Machine-learning estimates, not calculations

A nearest-neighbor pair of a V_Si vacancy and a B atom occupying a Si site in α-quartz SiO2 was studied in ML-predicted HSE06 (remark: shallow levels aren't counted), where its 0/-1 level, VBM-referenced equals 2.63 eV.